Estimates, from a fitted model

For each compound: ML-estimated hardness [gigapascals]; ML-estimated Young's modulus [GPa]
TbHf6 = 1.8 120
PtSi2 = 10 190
Cr23Si6 = 16 320
SrPrRbSe3 = 1.4 50
Ni2.66Rh5Si0.6B1.4 = 7.0 240
HfNiC2 = 13 310
Ca7As6 = 3.3 72
Ti0.9Ta0.1C (No. 225) = 31 470
Ti0.7Zr0.3B2 (P6/mmm) = 25 556
RbLaPbWO6 = 3.9 90
BaNdNaSe3 = 1.7 56
KCdPO4 = 3.0 68
BaErCuSe3 = 2.3 69
WO0.235N0.705 = 19 360
MgLaCuS3 = 3.0 90
AgTbTe2 = 1.4 56